These calculated values have been blurred a little, so none is exact

Formula & System & Theory & Remark & Binding energy (positive if they attract) (between neutral defects) [eV] \\
\hline
4H-SiC & As_Si-P_C pair & approximate HSE06 & As_Si–P_C(0) can rearrange into a lower defect & 0.92 \\